# Neural-network predictions for real and hypothetical materials

[ML-r2SCAN0] Tm2ZrTeO7 in P21: electronic dielectric constant = 3.89
[ML-r2SCAN] triclinic Sr₅GdMg₆O₁₁N in P1̄, No. 2: ε∞ (r2SCAN) = 3.70
[ML-r2SCAN] orthorhombic BaAg₂GeS₄ in I222, No. 23: electronic dielectric constant = 5.91
[ML-r2SCAN] trigonal CdYSbO in P3m1, No. 156: ε∞ (r2SCAN) = 10.5
[ML-HSE06] monoclinic C₅H₈O₇P₂S₂ in C2/c, No. 15: electronic dielectric constant = 2.72
[ML-HSE06] K2Co(TeO3)2 in C2/m: electronic dielectric constant = 3.39
[ML-r2SCAN] tetragonal Ba₄HgSe₅ in I4̄m2, No. 119: ε∞ (r2SCAN) = 5.88
[ML-HSE06] NaTaO2 in P-6m2: electronic dielectric constant = 6.86
[ML-r2SCAN] monoclinic AgV₃O₈ in C2, No. 5: ε∞ (r2SCAN) = 5.02
[ML-r2SCAN] SnC3O8 in Ia-3: electronic dielectric constant = 2.63
[ML-r2SCAN0] rhombohedral Li₄CdO₃ in R3̄m, No. 166: electronic dielectric constant = 3.16
[ML-HSEsol] MgHg3As16 in P21: electronic dielectric constant = 12.4
[ML-HSE06] monoclinic GaCu₂O₂ in C2/c, No. 15: electronic dielectric constant = 5.82
[ML-r2SCAN] Ga4AsP3 in I-42m: ε∞ (r2SCAN) = 9.8
[ML-r2SCAN] monoclinic C₂H₈N₁₀ in P2₁/c, No. 14: ε∞ (r2SCAN) = 2.60
[ML-HSE06] hexagonal Nd(OH)₃: electronic dielectric constant = 3.02